LiLaAlZn15 [P3m1, No. 156] | ML-r2SCAN | G 48 GPa
tetragonal copper gallium diselenide (101)/tetragonal copper aluminum disulfide (110) heterointerface | ML-r2SCAN+rVV10 with HSE06 band edges | valence band offset (CuGaSe2 relative to CuAlS2) 0.6 eV